Approximate values from a learned model for possibly hypothetical materials (not first-principles results).

ML-HSE06 + SOC predicts that GaP/In<sub>0.3125</sub>Al<sub>0.3125</sub>Ga<sub>0.375</sub>As (substrate: GaAs(001)) (remark: this method failed a lab check) has a band offset CBM(second layer) − CBM(first layer) of 0.01 eV.
ML-HSE06 + SOC predicts that In<sub>x</sub>Al<sub>1−x</sub>As (x = 0.25)/GaAs<sub>1−x</sub>Sb<sub>x</sub> (x = 0.625) (substrate: Ge(110)) (remark: this method failed a lab check) has a band offset CBM(second layer) − CBM(first layer) of -0.03 eV.
ML-HSE06 + SOC gives Al<sub>0.625</sub>Ga<sub>0.375</sub>As<sub>0.8125</sub>P<sub>0.1875</sub>/Al<sub>x</sub>Ga<sub>1−x</sub>As (x = 0.0625) (substrate: GaAs(001)) (remark: this method failed a lab check) a band offset CBM(second layer) − CBM(first layer) of -0.17 eV.
ML-HSE06 + SOC predicts that AlAs<sub>1−x</sub>P<sub>x</sub> (x = 0.3125)/In<sub>x</sub>Al<sub>1−x</sub>As (x = 0.4375) (substrate: GaSb(001)) (remark: this method failed a lab check) has a band offset CBM(second layer) − CBM(first layer) of 0.07 eV.
ML-HSE06 + SOC gives Al<sub>0.1875</sub>Ga<sub>0.8125</sub>As<sub>0.5625</sub>Sb<sub>0.4375</sub>/AlAs (substrate: In<sub>0.625</sub>Ga<sub>0.375</sub>As<sub>0.4375</sub>P<sub>0.5625</sub>(110)) (remark: this method failed a lab check) a band offset CBM(second layer) − CBM(first layer) of 0.04 eV.
ML-HSE06 + SOC predicts that Al<sub>x</sub>Ga<sub>1−x</sub>Sb (x = 0.5625)/GaP<sub>1−x</sub>Sb<sub>x</sub> (x = 0.25) (substrate: InP(001)) (remark: this method failed a lab check) has a band offset CBM(second layer) − CBM(first layer) of -0.36 eV.
ML-HSE06 + SOC predicts that Al0.375Ga0.625Sb/InAs0.75Sb0.25 on GaSb(001) (remark: this method failed a lab check) has a band offset CBM(second layer) − CBM(first layer) of -1.17 eV.
ML-HSE06 + SOC gives InN/Hg<sub>0.3125</sub>Zn<sub>0.5625</sub>Cd<sub>0.125</sub>S<sub>0.125</sub>Se<sub>0.875</sub> (substrate: GaAs(001)) (remark: this method failed a lab check) a band offset CBM(second layer) − CBM(first layer) of 0.42 eV.
ML-HSE06 + SOC predicts that In<sub>0.5625</sub>Al<sub>0.125</sub>Ga<sub>0.3125</sub>P/ZnS<sub>1−x</sub>Se<sub>x</sub> (x = 0.75) (substrate: InP(001)) (remark: this method failed a lab check) has a band offset CBM(second layer) − CBM(first layer) of 0.04 eV.
ML-HSE06 + SOC gives Si<sub>1−x</sub>Ge<sub>x</sub> (x = 0.8125)/Si<sub>1−x</sub>Sn<sub>x</sub> (x = 0.03125) (substrate: Si<sub>0.3125</sub>Ge<sub>0.6875</sub>(001)) (remark: this method failed a lab check) a band offset CBM(second layer) − CBM(first layer) of -0.66 eV.
ML-HSE06 + SOC gives Al<sub>x</sub>Ga<sub>1−x</sub>N (x = 0.875)/In<sub>0.375</sub>Al<sub>0.5</sub>Ga<sub>0.125</sub>N (substrate: AlN(0001)) (remark: this method failed a lab check) a band offset CBM(second layer) − CBM(first layer) of -1.58 eV.
ML-HSE06 + SOC gives AlAs<sub>1−x</sub>P<sub>x</sub> (x = 0.125)/Ge (substrate: GaAs(001)) (remark: this method failed a lab check) a band offset CBM(second layer) − CBM(first layer) of 0.07 eV.
ML-HSE06 + SOC gives Al0.125Ga0.875As/Hg0.3125Zn0.6875Se on GaAs(001) (remark: this method failed a lab check) a band offset CBM(second layer) − CBM(first layer) of -0.63 eV.
ML-HSE06 + SOC gives Hg<sub>0.1875</sub>Zn<sub>0.25</sub>Cd<sub>0.4375</sub>Mg<sub>0.125</sub>Te/CdTe (substrate: CdTe(001)) (remark: this method failed a lab check) a band offset CBM(second layer) − CBM(first layer) of 0.07 eV.
ML-HSE06 + SOC gives In<sub>x</sub>Ga<sub>1−x</sub>P (x = 0.25)/AlAs<sub>1−x</sub>P<sub>x</sub> (x = 0.625) (substrate: GaP(110)) (remark: this method failed a lab check) a band offset CBM(second layer) − CBM(first layer) of -0.41 eV.
ML-HSE06 + SOC gives Mg<sub>0.3125</sub>Cd<sub>0.125</sub>Zn<sub>0.5625</sub>O/Al<sub>x</sub>Ga<sub>1−x</sub>N (x = 0.6875) (substrate: Mg<sub>0.3125</sub>Zn<sub>0.6875</sub>O(0001)) (remark: this method failed a lab check) a band offset CBM(second layer) − CBM(first layer) of 1.06 eV.
ML-HSE06 + SOC predicts that Ge<sub>1−x</sub>Sn<sub>x</sub> (x = 0.0625)/Si<sub>1−x</sub>Ge<sub>x</sub> (x = 0.6875) (substrate: GaAs(110)) (remark: this method failed a lab check) has a band offset CBM(second layer) − CBM(first layer) of 0.05 eV.
ML-HSE06 + SOC predicts that MgS/AlAs<sub>1−x</sub>Sb<sub>x</sub> (x = 0.625) (substrate: InP(001)) (remark: this method failed a lab check) has a band offset CBM(second layer) − CBM(first layer) of -0.04 eV.
ML-HSE06 + SOC predicts that GaAs<sub>1−x</sub>Sb<sub>x</sub> (x = 0.125)/In<sub>x</sub>Al<sub>1−x</sub>As (x = 0.5) (substrate: GaAs(001)) (remark: this method failed a lab check) has a band offset CBM(second layer) − CBM(first layer) of 0.15 eV.
ML-HSE06 + SOC gives In0.5Ga0.5As0.8125P0.1875/In0.0625Al0.875Ga0.0625As on InP(001) (remark: this method failed a lab check) a band offset CBM(second layer) − CBM(first layer) of 0.58 eV.
ML-HSE06 + SOC gives GaSb/In<sub>0.1875</sub>Al<sub>0.3125</sub>Ga<sub>0.5</sub>As<sub>0.125</sub>Sb<sub>0.875</sub> (substrate: InAs(001)) (remark: this method failed a lab check) a band offset CBM(second layer) − CBM(first layer) of 0.10 eV.
ML-HSE06 + SOC gives In<sub>0.1875</sub>Al<sub>0.5</sub>Ga<sub>0.3125</sub>As<sub>0.4375</sub>Sb<sub>0.5625</sub>/In<sub>0.8125</sub>Al<sub>0.1875</sub>As<sub>0.6875</sub>P<sub>0.3125</sub> (substrate: InAs(001)) (remark: this method failed a lab check) a band offset CBM(second layer) − CBM(first layer) of -0.59 eV.
ML-HSE06 + SOC predicts that In0.4375Ga0.5625As/In0.125Ga0.875Sb on InAs(001) (remark: this method failed a lab check) has a band offset CBM(second layer) − CBM(first layer) of 0.75 eV.
ML-HSE06 + SOC gives Zn<sub>x</sub>Cd<sub>1−x</sub>Te (x = 0.1875)/Zn<sub>0.5</sub>Cd<sub>0.3125</sub>Mg<sub>0.1875</sub>Te (substrate: InAs<sub>0.375</sub>P<sub>0.625</sub>(001)) (remark: this method failed a lab check) a band offset CBM(second layer) − CBM(first layer) of 0.39 eV.
ML-HSE06 + SOC gives Zn<sub>x</sub>Cd<sub>1−x</sub>Se (x = 0.1875)/In<sub>0.75</sub>Al<sub>0.1875</sub>Ga<sub>0.0625</sub>P (substrate: InP(001)) (remark: this method failed a lab check) a band offset CBM(second layer) − CBM(first layer) of 0.51 eV.
ML-HSE06 + SOC gives AlAs<sub>1−x</sub>Sb<sub>x</sub> (x = 0.4375)/In<sub>0.6875</sub>Al<sub>0.3125</sub>As<sub>0.625</sub>P<sub>0.375</sub> (substrate: InP(001)) (remark: this method failed a lab check) a band offset CBM(second layer) − CBM(first layer) of -0.44 eV.
ML-HSE06 + SOC gives InP/Zn0.625Mg0.375Se on InP(001) (remark: this method failed a lab check) a band offset CBM(second layer) − CBM(first layer) of 0.46 eV.
ML-HSE06 + SOC predicts that In<sub>0.3125</sub>Ga<sub>0.6875</sub>As<sub>0.75</sub>Sb<sub>0.25</sub>/In<sub>0.0625</sub>Al<sub>0.5625</sub>Ga<sub>0.375</sub>Sb (substrate: InAs(001)) (remark: this method failed a lab check) has a band offset CBM(second layer) − CBM(first layer) of 1.14 eV.
ML-HSE06 + SOC gives In<sub>0.25</sub>Al<sub>0.5625</sub>Ga<sub>0.1875</sub>Sb/InP (substrate: ZnSe(110)) (remark: this method failed a lab check) a band offset CBM(second layer) − CBM(first layer) of 0.03 eV.
ML-HSE06 + SOC gives Al0.8125Ga0.1875As0.9375P0.0625/Al0.4375Ga0.5625As on GaP(110) (remark: this method failed a lab check) a band offset CBM(second layer) − CBM(first layer) of 0.21 eV.
ML-HSE06 + SOC gives AlP/MgSe<sub>1−x</sub>Te<sub>x</sub> (x = 0.1875) (substrate: GaP(001)) (remark: this method failed a lab check) a band offset CBM(second layer) − CBM(first layer) of 0.19 eV.
ML-HSE06 + SOC gives Al<sub>0.0625</sub>Ga<sub>0.9375</sub>As<sub>0.125</sub>Sb<sub>0.875</sub>/InAs (substrate: Al<sub>0.125</sub>Ga<sub>0.875</sub>Sb(001)) (remark: this method failed a lab check) a band offset CBM(second layer) − CBM(first layer) of -0.76 eV.